ML-DFT-r2SCAN gives the (100) surface of tetragonal Sr4La6Ge10Pt5 in I41md a work function φ of 3.37 eV. ML-r2SCAN+rVV10 predicts that the (110) surface of monoclinic Cr3S4 in C2/m has a work function φ of 5.21 eV.